Read every value below as a machine-learned estimate of what the stated method would give, not as a calculation or measurement. Some random noise has been added.

Evaluating the relaxed separation work for a film of Au(111) on MgWO4(010) with H at 5.1 atoms per nm² at the interface (remark: this method failed a lab check: a work of adhesion's change between two substrates) with estimated r2SCAN+rVV10 gives 0.49 J m-2.
In the estimated HSE06 hybrid DFT description of a substitutional yttrium impurity at the silicon site adjacent to iron at an interstitial site in zincblende Si0.5Ge0.5 (an ordered alloy), the E_bind for neutral pair from neutral constituents (> 0 is attractive) is 1.9 eV.
Result for the Co(0001)/tetragonal zirconia-type ZrO2(101) boundary decorated with S impurities at 4.4e14 cm⁻² (remark: not checked against measurements), estimated r2SCAN meta-GGA level, separation energy per unit area (after relaxation, impurity kept on the side that minimizes the energy): 0.0 J m-2.
For the complex formed when an extra C atom between lattice sites joins a cluster of three Zn substituted next to a vacancy in diamond cubic Si (Fd-3m) (remark: all defects neutral), the interstitial trapping energy at the estimated HSE06 hybrid DFT level of theory is 3.39 eV.
The value we adopt for the estimated HSE06 hybrid DFT binding energy (positive if they attract) (between neutral defects) of the Bi-As pair (Bi_C–As_Si) in 3C-silicon carbide (#216) is 1.40 eV.
With exchange and correlation described by estimated r2SCAN meta-GGA, the relaxed work of adhesion for Pd(001) on PtCoO2(01-12) with Cr at 8.7 atoms per nm² where the two meet (remark: not checked against measurements) is about 2.54 J m-2.
For the complex binding energy for neutral defects (positive = bound) for zinc replacing scandium complexed with a palladium interstitial defect in C-type Sc2O3, the estimated HSE06 hybrid DFT value is 5.2 eV.
The estimated r2SCAN+rVV10 functional places the relaxed work of separation (cost per unit area of detaching the film, with the impurity on the more favourable face) for the La(111)/B-terminated ZrB2(0001) stack with 1.14 ML of O between the layers (remark: this method has passed no lab check, and failed one on pairs that react) at 0.8 J m-2.
What does estimated HSE06 hybrid DFT give for the total binding energy (neutral cluster relative to all its separate neutral parts, positive if bound) of a single SiMg3V defect in diamond-cubic Ge (Fd-3m)? 3.33 eV.
Evaluating the work of separation (relaxed, with the impurity staying on whichever surface gives the lower energy) for a film of Pt(001) on LiTaO3(10-10) with an amount of S equivalent to 1.12 ML at the interface (remark: not checked against measurements) with estimated r2SCAN meta-GGA gives about 0.12 J m-2.
The entry for the (Sᵢ–Znᵢ) defect complex in Ge records the estimated HSE06 hybrid DFT association energy (positive = bound) for neutral defects as 1.3 eV.
If estimated HSE06 hybrid DFT is used for a vacant site bordered by one Al and two N in substitutional positions in diamond-cubic germanium, the resulting total neutral-cluster binding energy is 4.1 eV.
The short answer is that the estimated HSE06 hybrid DFT binding energy (positive if they attract) (between neutral defects) for a pair made of a S dopant on an As site and a Cu dopant on a B site in cubic BAs is 2.25 eV.
Evaluating the bulk-to-interface segregation energy for Fe at an interstitial site at the interface of amorphous Hf0.7Ga0.3O1.85 on SiGe3(001) (remark: an idealized interface; a learned potential made the glass) with estimated r2SCAN meta-GGA gives about -0.06 eV.
The short answer is that the estimated r2SCAN meta-GGA dopant segregation energy for substitutional Mg at the interface of Pd5B2 (relaxed from COD 1525620) on Si(100) (remark: an idealized interface) is -3.7 eV.
